Machine-learning estimates (not first-principles results).

Au3P [Pmmn], (100) surface
functional: ML-DFT-r2SCAN
surface energy: 0.52 J/m2

Hg5ZnS6 [P31m], (10-10) surface
functional: ML-DFT-r2SCAN
surface energy: 0.23 J/m2

(PPo)F·4HF [Cc], (010) surface
functional: ML-r²SCAN+rVV10
surface energy: 0.17 J/m2

Ra2YNbO6(110) surface [Fm-3m]
functional: ML-DFT-r2SCAN
surface energy: 1.30 J/m2

HfMo5O3 [C2/m], (100) surface
functional: ML-DFT-r2SCAN
surface energy: 1.49 J/m2

Sr2ScVO6(001) surface [C2/m]
functional: ML-DFT-r2SCAN
surface energy: 1.26 J/m2

SrIn2(V2O7)2(110) surface [Pmmn]
functional: ML-DFT-r2SCAN
surface energy: 0.68 J/m2

Ho3AlSi3(201) surface [Pnma]
functional: ML-r²SCAN+D4
surface energy: 1.37 J/m2

Ba5Ta2RuO12(111) surface [Pa-3]
functional: ML-DFT-r2SCAN
surface energy: 0.91 J/m2

Bi2TeBr4(10-11) surface [R-3m]
functional: ML-DFT-r2SCAN
surface energy: 0.12 J/m2

BeCdZn2Se4(102) surface [I-42m]
functional: ML-DFT-r2SCAN
surface energy: 0.41 J/m2

TaMg12Si3 [Pmmm], (110) surface
functional: ML-DFT-r2SCAN
surface energy: 0.81 J/m2

HgGe2Bi2(001) surface [Pm]
functional: ML-r²SCAN+rVV10
surface energy: 0.43 J/m2

Y8Hf3MgIr8(0001) surface [P-3]
functional: ML-DFT-r2SCAN
surface energy: 1.25 J/m2

Li3Sn2 [R-3m], (10-11) surface
functional: ML-DFT-r2SCAN
surface energy: 0.53 J/m2

CaNi5(010) surface [Cmcm]
functional: ML-DFT-r2SCAN
surface energy: 1.67 J/m2